Estimated by a model fitted to DFT

Pd(111)/Ti5Si3(0001) was studied in estimated r²SCAN+rVV10, where its separation work equals 4.73 J m-2.